| formula | symmetry | case | theory | surface energy [J/m2] |
|---|---|---|---|---|
| Ac2InSe | P4/nmm | (001) surface | ML-DFT (r2SCAN) | 0.42 |
| NiAu$_2$ | I4/mmm, No. 139 | (001) surface plane | ML-DFT (r2SCAN) | 1.04 |
| YNiTe$_3$ | P2$_1$/m, No. 11 | (001) surface plane | ML-r2SCAN+rVV10 | 0.23 |
| Ca$_2$VTe$_2$ | I$\bar{4}$2d, No. 122 | (110) surface plane | ML-r2SCAN+rVV10 | 0.61 |
| Mn2CoH6 | Fm-3m | (100) surface | ML-DFT (PBEsol) | 1.27 |
| BiSbF$_6$ | Pmn2$_1$, No. 31 | (120) surface plane | ML-DFT (r2SCAN) | 0.24 |
| ScSiCN | P63mc | (10-10) surface | ML-DFT (r2SCAN) | 1.89 |
| Ge$_2$Ti$_5$N$_3$ | R$\bar{3}$m, No. 166 | (01$\bar{1}$8) surface plane | ML-DFT (r2SCAN) | 1.75 |
| La2Ni16Cr | P42/nnm | (001) surface | ML-DFT (r2SCAN) | 1.72 |
| Al5SbSi2Te4 | C2/m | (20-1) surface | ML-DFT (r2SCAN) | 0.24 |
| Ti3NbSnCu7 | C2 | (130) surface | ML-DFT (r2SCAN) | 1.87 |
| Zr$_3$Co$_2$Ga$_4$ | C2/m, No. 12 | (010) surface plane | ML-DFT (r2SCAN) | 1.84 |
| Pd$_4$CuAg$_4$ | P$\bar{6}$2c, No. 190 | (0001) surface plane | ML-DFT (r2SCAN) | 1.19 |
| TiRhSi | Pnma | (110) surface | ML-DFT (r2SCAN) | 2.36 |
| CdH$_{10}$C$_8$O$_{12}$ | P$\bar{1}$, No. 2 | (101) surface plane | ML-DFT (r2SCAN) | 0.24 |
| SrPd$_3$Bi$_2$ | C2/m, No. 12 | (40$\bar{1}$) surface plane | ML-DFT (r2SCAN) | 0.70 |
| Sr$_3$CaAl$_8$Sn$_8$ | P3m1, No. 156 | (11$\bar{2}$0) surface plane | ML-DFT (r2SCAN) | 0.68 |
| Ag$_2$CdBi | Pmm2, No. 25 | (111) surface plane | ML-r2SCAN+rVV10 | 0.73 |
| V10Si6P | P-31m | (2-1-12) surface | ML-DFT (r2SCAN) | 2.46 |
| MnFe(GdO3)2 | P-1 | (102) surface | ML-r2SCAN+U | 1.21 |
| AcOCl | F$\bar{4}$3m, No. 216 | (331) surface plane | ML-DFT (r2SCAN) | 0.67 |
| RbAlMo$_2$O$_8$ | Pbcn, No. 60 | (021) surface plane | ML-DFT (r2SCAN) | 0.35 |
| ScP$_2$S$_6$ | P4$_2$/m, No. 84 | (201) surface plane | ML-DFT (r2SCAN) | 0.17 |
| MgZn$_2$ | Fd$\bar{3}$m, No. 227 | (211) surface plane | ML-DFT (r2SCAN) | 1.02 |